Estimated by a model fitted to DFT

Bromine replacing an oxygen atom paired with a C_O substitution in baddeleyite-type HfO2 was studied in surrogate HSE06 (remark: shallow levels aren't counted), where its +1/-1 charge-state transition energy above the VBM equals 3.02 eV.